Machine-learning estimates, not calculations

Crystal; Method; Work of separation W_sep [J/m2]
tetragonal CuInS2(101) grown on tetragonal MgSiAs2(110); ML-predicted r²SCAN+rVV10; 0.82
hexagonal Hf3Al3C5(0001) grown on tetragonal MoO2(101); ML-predicted r²SCAN+rVV10; 3.42